Crystal  Functional  Remark  E-modulus [GPa]
amorphous germanium tantalum oxynitride (Ge₀.₆₅Ta₀.₃₅O₀.₉₉₈N₀.₇₈₄)  ML-r2SCAN+rVV10  a learned potential made the glass  103
amorphous Sn₀.₄₇Si₀.₂₁B₀.₂₁In₀.₁₁Ox  ML-r2SCAN+rVV10  a learned potential made the glass  89
amorphous Se₀.₄₈Sb₀.₃As₀.₂₂  ML-r2SCAN+rVV10  a learned potential made the glass  19
amorphous Te₀.₇₆In₀.₁₃Se₀.₁₁  ML-r2SCAN+rVV10  a learned potential made the glass  21
amorphous Ti₀.₆₉Al₀.₃₁Ox  ML-r2SCAN+rVV10  a learned potential made the glass  136
amorphous silicon aluminum oxynitride (Si₀.₅Al₀.₅O₁.₄₇₆N₀.₁₈₂)  ML-r2SCAN+rVV10  a learned potential made the glass  116
amorphous Te₀.₅₉Ge₀.₃₆Sb₀.₀₅  ML-r2SCAN+rVV10  a learned potential made the glass  25
amorphous In₀.₉₁Zn₀.₀₇Ge₀.₀₂Ox  ML-r2SCAN+rVV10  a learned potential made the glass  108
amorphous Sb36Ge9Se55  ML-r2SCAN+rVV10  a learned potential made the glass  20
amorphous La₀.₅₃Si₀.₃₈Hf₀.₀₉Ox  ML-r2SCAN+rVV10  a learned potential made the glass  82
amorphous Ca₀.₇₁W₀.₂₉Ox  ML-r2SCAN+rVV10  a learned potential made the glass  60
amorphous Si57Ge28Cu15 oxide  ML-r2SCAN+rVV10  a learned potential made the glass  58
amorphous Si₀.₇₂Be₀.₂₈ (mass density 2.631 g cm⁻³)  ML-r2SCAN+rVV10  a learned potential made the glass  144
amorphous Ta₀.₆₉La₀.₂₁Nb₀.₁Ox  ML-r2SCAN+rVV10  a learned potential made the glass  84
amorphous La₀.₈₄Si₀.₁₂Bi₀.₀₄Ox  ML-r2SCAN+rVV10  a learned potential made the glass  76
amorphous Fe79Co10B6P5  ML-DFT (r2SCAN)  a learned potential made the glass; the modulus is about 15% above a fully relaxed glass's  150